Estimated by a model fitted to DFT

{"compound": "ZrB₁₂(100) [Fm3̄m]/Nb₃Au(100) [Pm3̄n] junction", "method": "ML-predicted r2SCAN+rVV10", "work of separation (WoS) [J m-2]": 5.46}
{"compound": "Y₂C₃(100) [I4̄3d]/FeB(210) [Pnma] junction", "method": "ML-predicted r2SCAN+rVV10", "work of separation (WoS) [J m-2]": 2.5}
{"compound": "Ag(100) [Fm3̄m]/ZrSiS(001) [P4/nmm] junction", "method": "ML-predicted r2SCAN+rVV10", "work of separation (WoS) [J m-2]": 0.95}
{"compound": "NiB(111) [Cmcm]/InSe(0001) [P6̄m2] junction", "method": "ML-predicted r2SCAN+rVV10", "remark": "this method failed a lab check: work of separation", "work of separation (WoS) [J m-2]": 0.34}
{"compound": "P21/c MoO2(010) on P63/mmc Os(10-11)", "method": "ML-predicted r2SCAN+rVV10", "work of separation (WoS) [J m-2]": 2.76}
{"compound": "Pm-3m TbZn(110) on Immm V3B4(001)", "method": "ML-predicted r2SCAN+rVV10", "work of separation (WoS) [J m-2]": 3.55}
{"compound": "Fm-3m Al(111) on F-43m BeS(110)", "method": "ML-predicted r2SCAN+rVV10", "remark": "this method failed a lab check: work of separation", "work of separation (WoS) [J m-2]": 0.35}
{"compound": "R-3m BaGeF6(01-12) on Fm-3m YN(100)", "method": "ML-predicted r2SCAN+rVV10", "work of separation (WoS) [J m-2]": 0.71}